{"compound": "MgZn2Se3", "space_group": "Imm2, #44", "system": "(010) surface, from the bulk band edges", "method": "ML-HSE06", "IP [eV]": 6.59}
{"compound": "CdZnSe2", "space_group": "P-4m2, #115", "method": "ML-r²SCAN+rVV10", "κL (avg., isotopically pure, 300 K, r2SCAN-BTE) [W/m·K]": 7.0}
{"compound": "CaGaAlSi", "space_group": "P-3m1, #164", "system": "(10-14) surface", "method": "ML-r²SCAN", "WF [eV]": 3.83}
{"compound": "Zr", "space_group": "P63/mmc, #194", "system": "dilute Co dopant", "method": "ML-r²SCAN", "enthalpy of dissolution of the solute from its elemental form [eV]": 1.00}
{"compound": "ML PtS2 contacted by Ru(11-20)", "method": "ML-r²SCAN+rVV10 with HSE06 band edges", "remark": "this method failed a lab check", "Schottky barrier height for electrons [eV]": 1.82}
{"compound": "LaPrGeS4", "space_group": "P21", "system": "Si on Ge's site, in the growth that favours it most", "method": "ML-r²SCAN+rVV10 with HSE06 band edges", "remark": "further charges may be stable", "formation energy (EF = Eg/2) [eV]": 0.83}
{"compound": "Sr(AlH4)2", "space_group": "Fddd", "system": "(001) surface, from the bulk band edges", "method": "ML-r²SCAN", "IP [eV]": 6.43}
{"compound": "(Ti0.44Zr0.35Hf0.21)O2 glass", "method": "ML-r²SCAN", "remark": "a learned potential made the glass", "static k value": 24.8}